Surrogate-model predictions

Calculations on RhSi(110) (P213) with a BaMoO3(110) (Pm-3m) overlayer with surrogate r2SCAN+rVV10 yield a work of separation of 1.41 J/m².

Calculations on Pd(111) (Fm-3m) with a Ti5Si3(0001) (P63/mcm) overlayer with surrogate r2SCAN+rVV10 yield a work of separation of 4.67 J/m².